Estimates for ideal, clean interfaces

## V8N(100)/Pd(110) interface
surrogate r2SCAN+rVV10 results
W_sep: 4.98 J/m²

## Fm-3m VH2(111) on P63/mmc Os(10-10)
surrogate r2SCAN+rVV10 results
W_sep: 4.19 J/m²

## PrCd(100)/ZrS(001) interface
surrogate r2SCAN+rVV10 results
W_sep: 1.4 J/m²

## YGe(001)/GeS(100) interface
surrogate r2SCAN+rVV10 results
remark: this method failed a lab check: work of separation
W_sep: 0.94 J/m²

## P-3m1 Nd2O2S(0001) on Cmcm AgCuS(001)
surrogate r2SCAN+rVV10 results
W_sep: 1.03 J/m²

## Ta2Se(001)/Nb3Au(100) interface
surrogate r2SCAN+rVV10 results
W_sep: 1.63 J/m²

## Ta2N(10-10)/tetragonal MoO2(100) interface
surrogate r2SCAN+rVV10 results
W_sep: 3.39 J/m²

## Ru(10-11)/KLaO2(0001) interface
surrogate r2SCAN+rVV10 results
remark: this method failed a lab check: work of separation
W_sep: 0.56 J/m²

## Ti2GaC(0001)/CrSBr(001) interface
surrogate r2SCAN+rVV10 results
remark: this method failed a lab check: work of separation
W_sep: 1.05 J/m²

## YB2(11-20)/V(100) interface
surrogate r2SCAN+rVV10 results
W_sep: 3.43 J/m²

## Nb4O5(101)/NbSb2(001) interface
surrogate r2SCAN+rVV10 results
W_sep: 2.29 J/m²

## P63/mmc Ti3Al(10-10) on Fm-3m SrO(100)
surrogate r2SCAN+rVV10 results
remark: this method failed a lab check: work of separation
W_sep: 1.27 J/m²

## CuGaS2(101)/Ba3P4(010) interface
surrogate r2SCAN+rVV10 results
W_sep: 0.85 J/m²

## Pt(001)–Mo2N(101) (anti-anatase structure) interface
surrogate r2SCAN+rVV10 results
remark: this method has passed no lab check, and failed one on pairs that react
W_sep: 4.01 J/m²

## AlSb(111)A/SrCl2(111) interface
surrogate r2SCAN+rVV10 results
W_sep: 0.23 J/m²